Neural-network predictions for possibly hypothetical materials (not first-principles results):

Crystal & Symmetry & Case & Functional & Isochoric heat capacity [MJ/(m³ K)] \\
\hline
AlIn$_{7}$Fe$_{6}$O$_{21}$ & P6$_{3}$/m & absolute temperature 300 K & ML-r²SCAN & 2.75 \\
Li$_{2}$Cs$_{2}$TeO$_{5}$ & P4$_{2}$/mnm & absolute temperature 300 K & ML-r²SCAN & 2.05 \\
Hf$_{3}$Lu$_{4}$O$_{12}$ & P$\bar{1}$ & absolute temperature 300 K & ML-r²SCAN & 2.59 \\
RbAlCl4 & Pnma & at 300 K & ML-r2SCAN+rVV10 & 1.30 \\
Cu2ScYO4 & P-3m1 & at 300 K & ML-r²SCAN & 2.37 \\
Sm4Eu2O9 & Ia-3 & at 300 K & ML-r²SCAN & 2.15 \\
barium closo-dodecaborate (BaB$_{12}$H$_{12}$) & C2/c & absolute temperature 300 K & ML-r²SCAN & 1.41 \\
tantalum oxide phosphate (TaO(PO$_{4}$)) & Pna2$_{1}$ & absolute temperature 300 K & ML-r²SCAN & 1.91 \\
RbBiO2 & Cccm & at 300 K & ML-r²SCAN & 1.67 \\
KAlCr2CdSe6 & R-3 & at 300 K & ML-r2SCAN+rVV10 & 1.64 \\
GaCsK$_{2}$P$_{2}$ & Ibam & absolute temperature 300 K & ML-r2SCAN+rVV10 & 1.31 \\
NbO(PO4) & Pna21 & at 300 K & ML-r²SCAN & 1.94 \\
VLu$_{3}$O$_{7}$ & Cmcm & absolute temperature 300 K & ML-r²SCAN & 2.75 \\
Bi$_{2}$Fe$_{5}$O$_{10}$ & Cc & absolute temperature 300 K & ML-r²SCAN & 2.61 \\
Hg$_{2}$MgTeO$_{6}$ & P2$_{1}$ & absolute temperature 300 K & ML-r2SCAN+U & 2.50 \\
Zn3CaS4 & R3m & at 300 K & ML-r²SCAN & 1.75 \\